Q: What does ML-r2SCAN+rVV10 give for the Pt(111)/C-ended W2C(110) interface (remark: this method failed a lab check)?
A: The ideal work of separation (W_sep) is 3.67 J m-2.

Task: estimate the ML-r2SCAN+rVV10 result for the Al3Sc(111)/CdF2(110) interface (remark: this method failed a lab check).
Answer: ideal work of separation (W_sep) 1.51 J m-2

Q: What does ML-r2SCAN+rVV10 give for the Ca(111)/SrO-ended SrTiO3(001) interface (remark: this method failed a lab check)?
A: The ideal work of separation (W_sep) is 1.20 J m-2.

Task: estimate the ML-r2SCAN+rVV10 result for the Ga(010)/B-ended Mo2B(001) interface (remark: this method failed a lab check).
Answer: ideal work of separation (W_sep) 2.68 J m-2

Q: What does ML-r2SCAN+rVV10 give for the Mo(110)/NbC(110) interface (remark: this method failed a lab check)?
A: The ideal work of separation (W_sep) is 5.06 J m-2.

Q: What does ML-r2SCAN+rVV10 give for the W(110)/SrO-ended SrTiO3(001) interface (remark: this method failed a lab check)?
A: The ideal work of separation (W_sep) is 1.15 J m-2.

Task: estimate the ML-r2SCAN+rVV10 result for the Pd(001)/Nb2O5(111) interface (remark: this method failed a lab check).
Answer: ideal work of separation (W_sep) 1.11 J m-2

Q: What does ML-r2SCAN+rVV10 give for the Pd(111)/KBr(001) interface (remark: this method failed a lab check)?
A: The ideal work of separation (W_sep) is 0.62 J m-2.

Q: What does ML-r2SCAN+rVV10 give for the Pb(001)/Co-ended CoSi(111) interface (remark: this method failed a lab check)?
A: The ideal work of separation (W_sep) is 1.62 J m-2.

Q: What does ML-r2SCAN+rVV10 give for the La(001)/NbC(001) interface (remark: this method failed a lab check)?
A: The ideal work of separation (W_sep) is 2.24 J m-2.

Task: estimate the ML-r2SCAN+rVV10 result for the Ca(001)/NiGe(011) interface (remark: this method failed a lab check).
Answer: ideal work of separation (W_sep) 2.23 J m-2

Task: estimate the ML-r2SCAN+rVV10 result for the RuAl(110)/VSi-ended V3Si(001) interface (remark: this method failed a lab check).
Answer: ideal work of separation (W_sep) 4.56 J m-2

Q: What does ML-r2SCAN+rVV10 give for the Bi(0001)/Ni2Si(210) interface (remark: this method failed a lab check)?
A: The ideal work of separation (W_sep) is 1.23 J m-2.

Q: What does ML-r2SCAN+rVV10 give for the V(110)/BaO-ended BaSnO3(001) interface (remark: this method failed a lab check)?
A: The ideal work of separation (W_sep) is 1.33 J m-2.

Task: estimate the ML-r2SCAN+rVV10 result for Rh(001) on Mo2C(111) (ζ-Fe2N structure) (remark: this method failed a lab check).
Answer: ideal work of separation (W_sep) 4.59 J m-2

Task: estimate the ML-r2SCAN+rVV10 result for the Pt3Sn(111)/K-ended KMgF3(001) interface (remark: this method failed a lab check).
Answer: ideal work of separation (W_sep) 0.39 J m-2